Approximate values: calculated results with some random noise added.

Going by approximate r2SCAN, the ε(+1/0) − E_v for the complex formed by a substitutional vanadium impurity at the Si site and a substitutional Sc impurity at the Si site in 4H-SiC should be -0.12 eV.
Approximate HSE06 E_c − ε(+1/0) for a La monovacancy in rhombohedral AlLaO₃ (R3̄c, no. 167): 4.75 eV.
Entry for the RuAl (110)/ML GeSe junction (remark: the sheet didn't stay whole): approximate r2SCAN+rVV10 rigid work of separation = 3.91 J/m².
The ε(0/-1) − E_v for the complex formed by an interstitial F atom and a monovacancy in diamond cubic Si, according to approximate r2SCAN, is about 0.55 eV.
With approximate HSE06, the E_c − ε(0/-1) for the complex formed by an O monovacancy and a substitutional Ca impurity at the Al site in alpha-Al₂O₃ is 3.38 eV.
For the E_bind (positive means attraction) for neutral pair from neutral constituents for the complex formed by an interstitial H atom and an interstitial H atom in zinc-blende ZnSe, the approximate HSE06 value is about 3.39 eV.
For the E_c − ε(-4/-6) for the complex formed by a substitutional C impurity at the Al site and a substitutional C impurity at the Al site in corundum (Al₂O₃) (remark: C_Al–C_Al(-4) may not be converged; C_Al–C_Al(-6) may not be converged), the approximate HSE06 value is about 1.11 eV.
The value we adopt for the approximate r2SCAN solute-vacancy binding energy (positive = attractive) of diffusion of the Sn_Rh-V_Rh complex in fcc Rh is 0.3 eV.
For the complex formed by an interstitial Cl atom and substitutional Sb in diamond cubic Si (Fd3̄m, no. 227) (remark: Sb_Si–Cl_i(+2) is lower with its parts further apart), the metastable ε(+2/+1) − E_v at the approximate r2SCAN level of theory is 0.48 eV.
In approximate HSE06 with spin–orbit coupling (Ansatz), the change in electron barrier height (ΔΦ_B,n) associated with the Sb-on-Si defect in atomic layer 4 (site 1, next to 4 Si atoms) of the Si/amorphous Pt₀.₅₀Si₀.₅₀ junction, sample 1 is -1.1 eV.
Using approximate r2SCAN, we find that the highest TS energy among impurity hops for Mn migration by the vacancy mechanism in TiN (Fm-3m, rock-salt, on Ti's site, paired with a vacancy of Ti) is about 1.84 eV.
Approximate HSE06 | As on the Ga site in zinc-blende GaAs | E_c − ε(+2/+1) | about 1.30 eV
Property: ε(0/-1) − E_v; system: a substitutional N impurity at the S site in molybdenite (MoS₂) (P6₃/mmc, no. 194); approximate HSE06 value: 0.20 eV.
